Estimates, from a fitted model

Columns: ML-estimated volume modulus [GPa]; ML-estimated highest optical phonon frequency [THz]; ML-estimated Young's modulus [GPa]; ML-estimated melting point [K]; ML-estimated coefficient of thermal expansion [10⁻⁶/K]
PtC (platinum carbide) 234 30 210 1492 9.4
Be₄Ge₂O₇(OH)₂ 78 64 150 1367 7.9
Tl₂CBr₂ 19.0 22 19 614 27.9
Fm-3m Ir0.18PtRh0.82 282 6.4 290 1979 8.6
MnSeO5 54 29 100 925 11.4
hexagonal MnRhB (#189) 187 17 230 1617 10.5
CaDy 26.7 4.0 34 1233 17.3
TiNbFeC 211 19 270 2035 7.9